| Crystal | Symmetry | Method | Remark | Highest optical phonon frequency at Γ [1/cm] |
|---|---|---|---|---|
| Sn2O(CO3) | P212121 | ML-r2SCAN | without LO-TO splitting | 1544 |
| rubidium niobate | P63mc | ML-r2SCAN | without LO-TO splitting | 846 |
| Hf2O(SeO4)3 | R-3c | ML-r2SCAN | without LO-TO splitting | 1058 |
| gallium(III) sulfide | I41md | ML-r2SCAN+rVV10 | without LO-TO splitting | 423 |
| W3Se5S10 | P-1 | ML-r2SCAN | without LO-TO splitting | 472 |
| Ba2GdCl7 | P21/c | ML-r2SCAN+rVV10 | without LO-TO splitting | 257 |
| Pb2PoCl2 | P-3m1 | ML-HSEsol | without LO-TO splitting | 160 |
| YSc6Zr2 | P-6m2 | ML-r2SCAN | without LO-TO splitting | 214 |